Rough figures, taken from calculations and perturbed at random

| Formula | Space group | System | Method | Result |
|---|---|---|---|---|
| 4H-SiC | - | C_Si-N_C associate | approximate HSE06 | binding energy for neutral pair from neutral constituents (energy released on pairing) 1.57 eV |
| c-Si | - | Ge_Si-Feᵢ associate | approximate HSE06 | binding energy for (Ge_Si-Feᵢ)× formed from Ge_Si× + Feᵢ× (energy released on pairing) 0.01 eV |
| monoclinic HfO2 | P21/c | Nb on Hf's site next to interstitial O | approximate HSE06 | binding energy for (Nb_Hf-Oᵢ)′′ formed from Nb_Hf× + Oᵢ′′ (energy released on pairing) -0.01 eV |